# Neural-network predictions for real and hypothetical materials (not first-principles results)

## NSV2 [No. 166]
ML-r²SCAN results
predicted bandgap: 0.00 eV

## TaMo4S10 [P1], Mo migration by the interstitial mechanism, path: the easiest
ML-r2SCAN+rVV10 on a learned potential's paths results
diffusion energy barrier: 1.06 eV

## Mg2Ir3Si [Pca21], (010) surface
ML-r²SCAN results
workfunction: 4.25 eV

## C2SSc4Zn [No. 187]
ML-rVV10 results
predicted bandgap: 0.00 eV

## fcc nickel, Ba as a dilute alloying solute
ML-r²SCAN results
enthalpy of solution from the pure element: 5.00 eV

## Br3CsFrK5O2 [No. 2]
ML-r2SCAN+rVV10 results
mh*: 5.7 m₀

## CuAlSe2(101) deposited on CdZnTe2(001) [zincblende (100)]
ML-r2SCAN+rVV10 with HSE06 band edges results
ΔEv (CuAlSe2 relative to CdZnTe2): -0.52 eV

## crystalline Nb3YC4 gate on a-ZrO2, with 2 O/nm² at the interface
ML-r²SCAN results
remark: a learned potential made the glass
unrelaxed work of adhesion: 3.83 J m⁻²

## HfO6P2 [No. 43], vacant P site, growth conditions giving the lowest defect formation energy
ML-r2SCAN+rVV10 with HSE06 band edges results
remark: further charges may be stable
formation energy with the Fermi level at midgap: 4.81 eV

## Ca2CuIn3(11-20) [No. 156]
ML-RPBE results
ΔE_H (RPBE): -0.32 eV

## TiTeSe4 homobilayer
ML-r2SCAN+rVV10 results
remark: this method failed a lab check
work of separation: 0.293 J m⁻²

## C4Lu2Zr(11-3) [No. 7]
an ML model of the study of adsorption in HSE06 (starting from r2SCAN's structures) results
H2O adsorption energy (HSE06): -1.16 eV